rhombohedral ZnPdF6(01-12) with a cubic ScAl3(100) overlayer by ML-r2SCAN+rVV10 (remark: this method failed a lab check) -> work of separation 5.61 J/m²
cubic ErSb(100) with a hexagonal Cr2AlC(0001) overlayer by ML-r2SCAN+rVV10 (remark: this method failed a lab check) -> work of separation 2.79 J/m²
P63/mmc Ru(10-10) on I4/mmm MoSi2(001) by ML-r2SCAN+rVV10 (remark: this method failed a lab check) -> work of separation 5.14 J/m²
wurtzite-derived Zn2PN3(100) with a Cu3Au-type NbIr3(100) overlayer by ML-r2SCAN+rVV10 (remark: this method failed a lab check) -> work of separation 2.83 J/m²
4H SiC(0001)A on Fm-3m CaF2(111) by ML-r2SCAN+rVV10 (remark: this method failed a lab check) -> work of separation 1.17 J/m²
cubic SrS(100) with a hexagonal YSi2(10-10) overlayer by ML-r2SCAN+rVV10 (remark: this method failed a lab check) -> work of separation 0.56 J/m²
MgCu2-type YPt2(100) with a L12 ThRh3(100) overlayer by ML-r2SCAN+rVV10 (remark: this method failed a lab check) -> work of separation 4.29 J/m²
orthorhombic CrB(010) with a hexagonal V2AlC(0001) overlayer by ML-r2SCAN+rVV10 (remark: this method failed a lab check) -> work of separation 5.99 J/m²
tetragonal BiOI(001) with a tetragonal Pb2ZrTiO6(110) [perovskite (100)] overlayer by ML-r2SCAN+rVV10 (remark: this method failed a lab check) -> work of separation 0.37 J/m²
γ-Mg2GeO4(110) with a cubic ScN(100) overlayer by ML-r2SCAN+rVV10 (remark: this method failed a lab check) -> work of separation 1.47 J/m²
cubic ZnSe(110) with a rhombohedral RbLaS2(0001) overlayer by ML-r2SCAN+rVV10 (remark: this method failed a lab check) -> work of separation 0.15 J/m²
cubic CeO2(111) with a tetragonal MnGa(001) overlayer by ML-r2SCAN+rVV10 (remark: this method failed a lab check) -> work of separation 2.14 J/m²
tetragonal CdSnP2(100) with a trigonal Sb2Te(0001) overlayer by ML-r2SCAN+rVV10 (remark: this method failed a lab check) -> work of separation 0.44 J/m²
tetragonal NbRu(101) with a hexagonal WS2(0001) overlayer by ML-r2SCAN+rVV10 (remark: this method failed a lab check) -> work of separation 1.42 J/m²
antifluorite K2S(110) with a cubic ZnSe(110) overlayer by ML-r2SCAN+rVV10 (remark: this method failed a lab check) -> work of separation 0.68 J/m²
Pnma CaMnO3(010) on P-4m2 Ga2AsP(112) [zincblende (110)], fit 2 by ML-r2SCAN+rVV10 (remark: this method failed a lab check) -> work of separation 1.62 J/m²
rutile-type RuO2(110) with an orthorhombic NiSi(011) overlayer, lattice match 4 by ML-r2SCAN+rVV10 (remark: this method failed a lab check) -> work of separation 2.80 J/m²
SiF4(001) [I4/mmm] with a NaCl-type KI(100) overlayer by ML-r2SCAN+rVV10 (remark: this method failed a lab check) -> work of separation 0.13 J/m²
rhombohedral MgAl2Se4(0001) with a tetragonal Si3Ge(112) [diamond structure (110)] overlayer by ML-r2SCAN+rVV10 (remark: this method failed a lab check) -> work of separation 0.22 J/m²
orthorhombic PtSi(011) with a hexagonal Ta2GaC(0001) overlayer by ML-r2SCAN+rVV10 (remark: this method failed a lab check) -> work of separation 3.96 J/m²
antiferroelectric PbZrO3(001) with a tetragonal TaMoN(001) overlayer by ML-r2SCAN+rVV10 (remark: this method failed a lab check) -> work of separation 2.37 J/m²
tetragonal CuGaS2(110) with a tetragonal Sn(101) overlayer by ML-r2SCAN+rVV10 (remark: this method failed a lab check) -> work of separation 0.67 J/m²
cubic Si(100) with a B1 LaBi(100) overlayer by ML-r2SCAN+rVV10 (remark: this method failed a lab check) -> work of separation 1.32 J/m²
Fm-3m Al(100) on Fm-3m SrSe(100), fit 2 by ML-r2SCAN+rVV10 (remark: this method failed a lab check) -> work of separation 0.55 J/m²